Surrogate-model predictions

ML-predicted r2SCAN+rVV10 gives R-3 BiI3(01-12) on Fm-3m PbF2(111) an ideal work of separation (W_sep) of 0.43 J m⁻².

ML-predicted r2SCAN+rVV10 predicts that Co(0001) bonded to YSi(111) (CrB structure) (remark: this method has passed no lab check, and failed one on pairs that react) has a separation work of 3.08 J m⁻².

ML-predicted r2SCAN+rVV10 predicts that the orthorhombic Ag3Sn(100)/tetragonal TaMoN(001) interface has an ideal work of separation (W_sep) of 1.41 J m⁻².

ML-predicted r2SCAN+rVV10 gives the cubic Ca3PN(110)/cubic CsHgF3(110) interface an ideal work of separation (W_sep) of 2.18 J m⁻².